## non-crystalline GeSbTeSe (atomic ratio Ge:Sb:Te:Se = 9:14:16:61)
ML-r²SCAN+D3 results
remark: a learned potential made the glass
energy of formation per atom: -0.1 eV/atom

## non-crystalline La–Ta–Si–O–N (15.8 at.% La, 14.3 at.% Ta, 7.5 at.% Si, 37.4 at.% O and 24.9 at.% N)
ML-r²SCAN results
remark: a learned potential made the glass
energy of formation per atom: -2.5 eV/atom

## amorphous As52Sb11Se37
ML-r²SCAN+D3 results
remark: a learned potential made the glass
energy of formation per atom: 0.0 eV/atom

## non-crystalline Al–Mg–O–N (39 at.% Al, 5.3 at.% Mg, 39.6 at.% O and 16.2 at.% N)
ML-r²SCAN results
remark: a learned potential made the glass
energy of formation per atom: -2.5 eV/atom